Estimated by a model fitted to DFT

ML-predicted r2SCAN+rVV10 run on cubic Mo3Ge(110) covered by hexagonal magnesium(0001) finished: work of separation per unit area = 2.69 J/m^2
ML-predicted r2SCAN+rVV10 run on monoclinic CuAl(11-2) covered by cubic LuRh2(100) finished: work of separation per unit area = 3.88 J/m^2